Compound & Symmetry & Case & Functional & Remark & Result \\
\hline
Na$_2$ZnGeTe$_4$ & C2, no. 5 & - & ML-r²SCAN+rVV10 shifted to the HSE06 gap & - & refractive index extrapolated to infinite wavelength 2.76 \\
Sr$_3$Ca$_4$NbFe$_4$CoO$_{17}$ & P3m1, no. 156 & - & ML-r²SCAN+U and HSE06 & - & α$_e$ 47.3 Å³ per formula unit \\
C12H14Br2I4N2Pb & P21/c & - & ML-r²SCAN+rVV10 & - & electron DOS mass m$_{de}$ 1.22 mₑ \\
Sc$_{15}$Tc$_5$C$_{19}$ & Cm, no. 8 & - & ML-r²SCAN+rVV10 & - & net magnetization 0.001 μB per atom \\
InGaO$_3$ & R-3, no. 148 & silicon substituting for gallium, under the most favorable growth conditions for the defect & ML-r²SCAN with HSE06 band edges & further charges may be stable & formation energy at the VBM for charge state +1 -2.29 eV \\
CaBr$_2$ & P-3m1, no. 164 & 300 K & ML-r²SCAN+rVV10 & - & volumetric specific heat at constant volume 1.25 MJ/(m³ K) \\
C$_6$H$_{12}$I$_2$GeSe$_2$ & Cmc2$_1$, no. 36 & - & ML-r²SCAN+rVV10 and r²SCAN & - & Fröhlich polaron constant α of conduction electrons 2.26 \\
langasite-type Sr$_3$Ga$_3$NbSi$_2$O$_{14}$ & - & - & ML-DD-r²SCANH with spin-orbit coupling & - & smallest vertical gap relative to the band gap E$_g$, both from DD-r2SCANH 0.078 eV \\
Lu$_2$ZnSeS$_3$ & Pmm2, no. 25 & 300 K & ML-r²SCAN+rVV10 & - & median heat-carrier MFP 116 nm \\
V$_2$Ni & Fmmm, no. 69 & - & ML-DFT-r2SCAN & - & imaginary part of the dielectric constant at a wavelength of 633 nm 27.2 \\
Ca$_2$Au$_{12}$Ga$_5$ & R-3m, no. 166 & - & ML-DFT-r2SCAN & - & L* value 87.7 \\
Sb6AsSn12 & R-3 & - & ML-DFT-r2SCAN & - & universal anisotropic index 2.46 \\
CuCr4VCl8 & F-43m & - & ML-DFT-r2SCAN & - & E(VB) − E(VB−1) in the spin channel of the valence-band maximum 0.003 eV \\
cubic TaN(100) with an YRh$_2$(100) overlayer & - & - & ML-r²SCAN+rVV10 & - & smallest cross-interface atomic separation 2.14 Å \\
Ag(111)/BeO(10−10) interface & - & - & ML-r²SCAN+rVV10 & this method failed a lab check & effective work of adhesion min(W$_{sep}$, 2γ_metal) 0.56 J/m2 \\
CaTiN$_2$ & C2/c, no. 15 & 300 K & ML-DFT-r2SCAN & - & κ$_L$ at 100 nm grain size 5.4 W m-1 K-1 \\
PbI2 (0001) [P63mc] [4H polytype]/RbLaS2 (0001) [R-3m] junction & - & - & ML-r²SCAN+rVV10 with HSE06 band edges & - & conduction band offset E$_c$(film) − E$_c$(substrate) -3.60 eV \\
La$_7$Y$_3$ZnCu$_{16}$Ag$_7$ & Cmcm, no. 63 & - & ML-DFT-r2SCAN & - & C11 109 GPa \\
FeNiGe2O6 & C2/c & at 300 K & ML-DFT-r2SCAN & - & anharmonic linewidth/frequency (heat-capacity-weighted, %) 1.45 \\
Ag2GeI2Cl4 & C222 & - & ML-r²SCAN+rVV10 & - & predicted smallest same-k valence-to-conduction gap with SOC 1.42 eV \\
Sr$_2$Cu(HPoO$_3$)$_2$(PoO$_3$)$_2$ & P6$_3$/m, no. 176 & 300 K & ML-DFT-r2SCAN & - & κ$_L$ at 100 nm grain size 1.23 W m-1 K-1 \\
La$_3$AgGa & Cmcm, no. 63 & - & ML-DFT-r2SCAN & - & reflectance (λ = 550 nm) 61.7 % \\
HoCr & Pnma, no. 62 & - & ML-DFT-r2SCAN & - & unscreened Drude plasma energy 1.96 eV \\
MgMnPt$_2$Ga$_2$ & P-3m1, no. 164 & - & ML-DFT-r2SCAN & - & reflectance (λ = 633 nm) 57.6 % \\
KRbB$_2$Cl$_8$ & R-3, no. 148 & - & ML-r²SCAN+rVV10 shifted to the HSE06 gap & - & predicted blueshift of the absorption onset from the bandgap 0.158 eV \\
Sr$_4$Fe$_4$AsP$_3$F$_4$ & P-1, no. 2 & - & ML-r²SCAN and PBEsol+U & - & highest infrared-active longitudinal optical mode frequency 415 cm-1 \\
Tl$_4$MgV$_5$O$_{15}$Cl & P4, no. 75 & - & ML-r²SCAN + SOC & - & r2SCAN E$_g$ w/ SOC 2.05 eV \\
Ti$_4$IrC$_2$P & P-6m2, no. 187 & - & ML-DFT-r2SCAN & - & shear wave velocity 3.93 km s⁻¹ \\
NiPtSi$_2$ & P422, no. 89 & - & ML-DFT-r2SCAN & - & C12 157 GPa \\
In$_2$SbO$_5$ & P6$_3$/mmc, no. 194 & - & ML-DFT-r2SCAN & - & volume 14.1 Å³/atom \\
melt-quenched amorphous Ta$_2$O$_5$–WO$_3$–TiO$_2$ (29 mol% Ta$_2$O$_5$, 37.4 mol% WO$_3$, 33.5 mol% TiO$_2$) & - & - & ML-r²SCAN with HSE06's shift & a learned potential made the glass; this method failed a lab check & index of refraction at 633 nm 2.085 \\
Mg$_4$Se$_3$S & Pmn2$_1$, no. 31 & - & ML-r²SCAN+rVV10 shifted to the HSE06 gap & - & refractive index for 589 nm light polarised parallel to the c-axis 2.15 \\